Surrogate-model predictions

ML-estimated r2SCAN+rVV10 predicts that P2$_{1}$/c ZnAs$_{2}$(100) covered by Fm$\bar{3}$m RbF(100) has a separation work of 0.4 J/m2. ML-estimated r2SCAN+rVV10 predicts that P6$_{3}$mc CdSe(11$\bar{2}$0) covered by Fm$\bar{3}$m HfB$_{12}$(100) (remark: this method failed a lab check: work of separation) has a separation work of 1.1 J/m2. ML-estimated r2SCAN+rVV10 predicts that R$\bar{3}$m As(0001) covered by P6/mmm LaGa$_{2}$(10$\bar{1}$1) has a separation work of 0.9 J/m2. ML-estimated r2SCAN+rVV10 gives a Fe(110)/baddeleyite-type ZrO$_{2}$($\bar{1}$11) stack (remark: this method failed a lab check: a work of adhesion's change between two substrates) an ideal work of separation (W$_{sep}$) of 1.7 J/m2.